ML-r2SCAN+rVV10 shifted to the HSE06 gap predicts that Rb2Ti2Se9 (No. 146) has an optical absorption coefficient for vertical transitions at a wavelength of 589 nm of 12.7 per μm.
ML-r2SCAN shifted to the HSE06 gap predicts that In2Ti4O9 (No. 2) has an optical absorption coefficient for vertical transitions at a wavelength of 589 nm of 0.2 per μm.
ML-r2SCAN shifted to the HSE06 gap predicts that LiPaPd2Sn2 (P212121) has an optical absorption coefficient for vertical transitions at a wavelength of 589 nm of 69.2 per μm.
ML-r2SCAN+U shifted to the HSE06 gap gives NiHfSeO6 (No. 163) an optical absorption coefficient for vertical transitions at a wavelength of 589 nm of 0.0 per μm.
ML-r2SCAN+rVV10 shifted to the HSE06 gap gives CsCuNpSe3 (No. 63) an optical absorption coefficient for vertical transitions at a wavelength of 589 nm of 6.9 per μm.
ML-r2SCAN shifted to the HSE06 gap predicts that LiSr3F7 (No. 12) has an optical absorption coefficient for vertical transitions at a wavelength of 589 nm of 0.0 per μm.
ML-r2SCAN+rVV10 shifted to the HSE06 gap gives CsBiBe2Cl8 (No. 148) an optical absorption coefficient for vertical transitions at a wavelength of 589 nm of 0.0 per μm.
ML-r2SCAN+rVV10 shifted to the HSE06 gap predicts that BaHgMnS3 (No. 63) has an optical absorption coefficient for vertical transitions at a wavelength of 589 nm of 0.1 per μm.